Estimates, from a fitted model

For each compound: ML-estimated energy gap [eV]; ML-estimated thermal conductivity [W/(m K)]
As₀.₂₈P₀.₇₂ | 0.19 14
Nb4GeO8 | 0.58 2.5
RbNd₂Ag₃Se₅ | 1.72 0.62
CeNd₄As₂N₂O₁₄ | 3.40 1.9
CsK3SnO4 | 3.59 1.1
K1.8Cs0.2MnH9 | 3.46 1.9
Ba0.9Mg0.1Se | 3.22 1.9
Ba₁₀Cu₅Bi₁₀O₂₉ | 1.75 1.4